Machine-learned estimates follow: all values approximate what the named method would give, and none is a calculation or measurement. Some random noise has been added.

The predicted segregation energy per atom (most stable interface position minus a position inside the semiconductor) for an extra titanium atom between lattice sites placed at the YGe-on-SiGe(110) interface (remark: an idealized interface), using surrogate r2SCAN meta-GGA, is -1.43 eV.
Based on surrogate r2SCAN+rVV10, the relaxed work of separation (impurity left on the energetically preferred surface) for Re(0001) in contact with VB(111) (CrB type) across an interface containing 11.4 atoms/nm² of carbon (remark: this method has passed no lab check, and failed one on pairs that react) is estimated at 4.7 J m⁻².
What does surrogate HSE06 hybrid DFT give for the binding energy (positive if they attract) (between neutral defects) of S on Ge's site next to interstitial W in zinc-blende SiGe (F-43m, an ordered alloy)? about 0.8 eV.
[surrogate HSE06 hybrid DFT] The binding energy (positive = bound) for neutral pair from neutral constituents for the O–Hf complex (O_Si–Hf_Ge) in zinc-blende GeSi (modeled as an ordered alloy) is about 3.1 eV.
The complex binding energy for neutral pair from neutral constituents (positive if bound) for As on Ge's site next to interstitial Cr in alpha-quartz GeO2 (P3121), according to surrogate HSE06 hybrid DFT, is 1.43 eV.
Applied to the Co(0001)-on-La$_{2}$SiO$_{5}$(100) (X1 oxyorthosilicate type) interface carrying titanium at an areal density of 1.9 nm^-2 (remark: this method failed a lab check: a work of adhesion's change between two substrates), surrogate r2SCAN+rVV10 gives the relaxed film-substrate work of separation as 1.55 J m⁻².
The surrogate r2SCAN+rVV10 value of the relaxed work of separation (impurity left on the energetically preferred surface) for the Ta(110)/In$_{2}$O$_{3}$(110) (bixbyite structure) stack with a sheet density of 4.1e14 boron atoms per cm² between the layers (remark: this method failed a lab check: a work of adhesion's change between two substrates) is 2.97 J m⁻².
We consider an interface between Bi (arsenic type) and Si(001) containing tungsten at an interstitial site (remark: an idealized interface), for which the surrogate r2SCAN meta-GGA segregation energy (dopant energy at the best interface site minus that inside the semiconductor) is -0.4 eV.
For the defect in elemental silicon made by adding one boron atom in an interstitial position to the vacancy-centred GeV cluster, we find the surrogate HSE06 hybrid DFT sequential binding energy (energy with which the preformed neutral cluster holds one further neutral interstitial) to be 7.37 eV.
Turning to Ga on Si's site next to Ru on Si's site in zinc-blende SiGe (F-43m, an ordered alloy), the surrogate HSE06 hybrid DFT E_bind for neutral defects (positive = bound) amounts to about -0.01 eV.
According to surrogate HSE06 hybrid DFT, the pair binding energy (neutral defects, > 0 is attractive) for a Li–Hf defect pair (Li_Si–Hf_i) in zinc-blende Si0.5Ge0.5 (F-43m, No. 216, chemically ordered alloy) equals 2.5 eV.
Using surrogate r2SCAN meta-GGA, we find that the relaxed film-substrate work of separation for the TiN(001)/TiSi$_{2}$(001) (C49 structure) stack with 12.7 oxygen atoms per square nanometre between the layers (remark: not checked against measurements) is 1.02 J m⁻².
Going by surrogate r2SCAN+rVV10, the separation energy per unit area (after relaxation, impurity kept on the side that minimizes the energy) for the Ir(111)/GeO$_{2}$(0001) (quartz structure) interface after the addition of 2.4 nitrogen atoms per square nanometre (remark: this method failed a lab check: a work of adhesion's change between two substrates) should be 0.4 J m⁻².
Method: surrogate r2SCAN meta-GGA; property: interfacial segregation energy; structure: a single gold interstitial at the interface of Os on SiGe(001) (remark: an idealized interface); value: -2.8 eV.
